Machine-learning estimates, not calculations

- monoclinic hafnium(IV) oxide [P2_1/c, monoclinic], Cu_i-Ti_Hf pair: ML-predicted hybrid DFT (HSE06) (remark: shallow levels aren't counted) (0/-) defect level above the top of the valence band 4.95 eV
- magnesium monoxide (MgO), V_Mg-F_O pair: estimated hybrid DFT (HSE06) (remark: shallow levels aren't counted) (+/0) defect level above the top of the valence band 0.35 eV